Surrogate-model predictions

Formula & Space group & System & Method & Remark & Result \\
\hline
m-HfO2 & - & complex of substitutional silicon on the oxygen sublattice and a nickel atom at an interstitial site & ML-predicted HSE06 & shallow levels aren't counted & transition level below conduction band (+2/+1) 2.93 eV \\
4H-SiC & P63mc & gallium replacing a carbon atom next to a missing carbon atom & ML-HSE06 & shallow levels aren't counted & depth of the -1/-2 level below the CBM 0.05 eV \\